Properties predicted by machine learning for known or invented materials.

monoclinic NbAs2(001) on top of cubic BAs(110) by ML-r2SCAN+rVV10 with HSE06 band edges (remark: this method failed a lab check) -> barrier height ΦBn 1.5 eV
tetragonal Mo5Si3(110) on top of rhombohedral KLaS2(0001) by ML-r2SCAN+rVV10 with HSE06 band edges (remark: this method failed a lab check) -> barrier height ΦBn 1.6 eV